compound	method	remark	conduction band offset (second layer relative to the first layer) [eV]
Si$_{0.75}$Ge$_{0.25}$/Si$_{0.65625}$Ge$_{0.34375}$ on a (001) InAs$_{0.3125}$P$_{0.6875}$ substrate	ML-HSE06 + spin-orbit coupling	this method failed a lab check	0.07
Al$_{0.625}$Ga$_{0.375}$As$_{0.4375}$Sb$_{0.5625}$/In$_{0.75}$Al$_{0.25}$As$_{0.375}$P$_{0.625}$ on a (001) InP substrate	ML-HSE06 + spin-orbit coupling	this method failed a lab check	-0.60
Al$_{0.375}$Ga$_{0.625}$N/In$_{0.0625}$Al$_{0.625}$Ga$_{0.3125}$N on a (0001) In$_{0.0625}$Al$_{0.9375}$N substrate	ML-HSE06 + spin-orbit coupling	this method failed a lab check	0.07
AlAs/Al$_{0.875}$Ga$_{0.125}$As$_{0.4375}$Sb$_{0.5625}$ on a (110) InP substrate	ML-HSE06 + spin-orbit coupling	this method failed a lab check	0.17
In$_{0.625}$Al$_{0.375}$As/InAs$_{0.375}$P$_{0.625}$ on a (001) GaAs substrate	ML-HSE06 + spin-orbit coupling	this method failed a lab check	-0.27
In$_{0.9375}$Ga$_{0.0625}$As/In$_{0.3125}$Al$_{0.125}$Ga$_{0.5625}$As$_{0.9375}$P$_{0.0625}$ on a (001) GaSb substrate	ML-HSE06 + spin-orbit coupling	this method failed a lab check	0.27
GaAs$_{0.125}$Sb$_{0.875}$/In$_{0.875}$Al$_{0.125}$P on a (110) In$_{0.875}$Al$_{0.125}$P substrate	ML-HSE06 + spin-orbit coupling	this method failed a lab check	-0.16
Ge/Al$_{0.875}$Ga$_{0.125}$As on a (001) GaAs substrate	ML-HSE06 + spin-orbit coupling	this method failed a lab check	0.05
AlAs$_{0.875}$Sb$_{0.125}$/In$_{0.125}$Ga$_{0.875}$As$_{0.4375}$P$_{0.5625}$ on a (001) GaAs substrate	ML-HSE06 + spin-orbit coupling	this method failed a lab check	0.13
In0.0625Al0.25Ga0.6875N/Mg0.0625Zn0.9375O on InP(10−10)	ML-HSE06 + spin-orbit coupling	this method failed a lab check	-0.26
Hg0.125Mg0.875S/Al0.6875Ga0.3125As on GaAs(001)	ML-HSE06 + spin-orbit coupling	this method failed a lab check	0.40
InAs0.9375Sb0.0625/In0.9375Al0.0625As0.625P0.375 on GaSb(001)	ML-HSE06 + spin-orbit coupling	this method failed a lab check	0.26
Al$_{0.75}$Ga$_{0.25}$As/AlAs$_{0.25}$P$_{0.75}$ on a (001) GaAs$_{0.75}$P$_{0.25}$ substrate	ML-HSE06 + spin-orbit coupling	this method failed a lab check	-0.41
Zn$_{0.625}$Cd$_{0.375}$Se/Hg$_{0.1875}$Mg$_{0.8125}$Se on a (110) InP substrate	ML-HSE06 + spin-orbit coupling	this method failed a lab check	0.26
InP/CdS0.625Te0.375 on InP(001)	ML-HSE06 + spin-orbit coupling	this method failed a lab check	-0.11
In$_{0.3125}$Ga$_{0.6875}$As/InAs$_{0.8125}$Sb$_{0.1875}$ on a (001) InP substrate	ML-HSE06 + spin-orbit coupling	this method failed a lab check	-0.16
GaAs$_{0.4375}$P$_{0.5625}$/In$_{0.25}$Al$_{0.5}$Ga$_{0.25}$P on a (110) GaAs$_{0.625}$P$_{0.375}$ substrate	ML-HSE06 + spin-orbit coupling	this method failed a lab check	-0.27
GaAs0.5Sb0.5/In0.3125Ga0.6875As0.75Sb0.25 on InP(110)	ML-HSE06 + spin-orbit coupling	this method failed a lab check	-0.31
In$_{0.4375}$Al$_{0.3125}$Ga$_{0.25}$As/Zn$_{0.5}$Cd$_{0.5}$S$_{0.1875}$Se$_{0.375}$Te$_{0.4375}$ on a (001) InP substrate	ML-HSE06 + spin-orbit coupling	this method failed a lab check	0.13
In0.25Ga0.75N/In0.375Al0.625N on GaN(0001)	ML-HSE06 + spin-orbit coupling	this method failed a lab check	0.29
Zn$_{0.125}$Mg$_{0.875}$S/Al$_{0.6875}$Ga$_{0.3125}$As$_{0.6875}$Sb$_{0.3125}$ on a (001) GaAs substrate	ML-HSE06 + spin-orbit coupling	this method failed a lab check	-0.09
Al$_{0.25}$Ga$_{0.75}$Sb/InAs$_{0.875}$P$_{0.125}$ on a (001) GaSb substrate	ML-HSE06 + spin-orbit coupling	this method failed a lab check	-1.04
In$_{0.4375}$Ga$_{0.5625}$As$_{0.9375}$Sb$_{0.0625}$/In$_{0.25}$Ga$_{0.75}$As$_{0.25}$Sb$_{0.75}$ on a (001) GaAs substrate	ML-HSE06 + spin-orbit coupling	this method failed a lab check	0.37
Mg$_{0.1875}$Zn$_{0.8125}$O/In$_{0.125}$Ga$_{0.875}$N on a (0001) Cd$_{0.0625}$Zn$_{0.9375}$O substrate	ML-HSE06 + spin-orbit coupling	this method failed a lab check	-0.28